Surrogate-model predictions for possibly hypothetical materials.

F vacancy in KSr2Ca2AgF14 in P21 (in the growth that favours it most) was studied in ML-r²SCAN with HSE06 band edges (remark: further charges may be stable), where its formation energy for E_F in the middle of the band gap equals 0.64 eV. Within an ML model of the study of a defect (r²SCAN+rVV10, against HSE06's band edges), interstitial H in Ge2TeI2 in R-3m (remark: further charges may be stable) is found to have a defect formation enthalpy at mid-gap E_F under the growth conditions most favourable to the defect of 1.51 eV. A Br_Se center in K2MgNp2Se6 in C2/m, No. 12 (at the chemical potential limit most favorable to the defect) was studied in ML-r²SCAN+rVV10 with HSE06 band edges (remark: further charges may be stable), where its formation energy for E_F in the middle of the band gap equals 0.15 eV. A Sn_K center in KMgF3 (potassium magnesium fluoride) in Pm-3m, No. 221 (at the chemical potential limit most favorable to the defect) was studied in ML-r²SCAN with HSE06 band edges (remark: further charges may be stable), where its formation energy for E_F in the middle of the band gap equals 1.85 eV. Within ML-r²SCAN with HSE06 band edges, a H_i center in RhGeTe in Pbca, No. 61 (at the chemical potential limit most favorable to the defect) (remark: further charges may be stable) is found to have a formation energy for E_F in the middle of the band gap of 1.24 eV. Np on Sr's site in SrPdNpO6 in P-31c (in the growth that favours it most) was studied in ML-r²SCAN with HSE06 band edges (remark: further charges may be stable), where its formation energy for E_F in the middle of the band gap equals 2.39 eV. A Tb_Cd center in ordered Hg0.25Cd0.75Te in P-4m2, No. 115 (at the chemical potential limit most favorable to the defect) was studied in ML-r²SCAN+rVV10 with HSE06 band edges (remark: further charges may be stable), where its formation energy for E_F in the middle of the band gap equals 0.95 eV. Within ML-r²SCAN with HSE06 band edges, V vacancy in Cd4V2O9 in P21 (in the growth that favours it most) (remark: further charges may be stable) is found to have a formation energy for E_F in the middle of the band gap of 5.58 eV.